At the ML-DFT (r2SCAN) level, Zn15InSi16As32 [I-4] shows a shear modulus of elasticity of 41.3 GPa. At the ML-DFT (r2SCAN) level, Sn4Co3Mn2 [Pm] shows a compression modulus of 87 GPa. According to ML-hybrid DFT (HSE06), an As-on-Al antisite defect in ordered In0.25Al0.75As [P-43m] (remark: further charges may be stable) has a (1−/0) level relative to the valence band maximum of 2.04 eV. At the ML model of the study of a defect (r²SCAN+rVV10, against HSE06's band edges) level, a Fe-on-Mo substitution in MoSe2 [P63/mmc] (remark: further charges may be stable) shows a ΔEf of the defect at midgap under optimal growth conditions for its formation of 1.74 eV.